{"compound": "GdO13Pb4Sb3", "space_group": "R3m", "system": "Pb and Sb on each other's sites, charge: 0", "method": "ML-r2SCAN", "swap energy ΔE_swap for two nearby atoms [eV]": 2.54}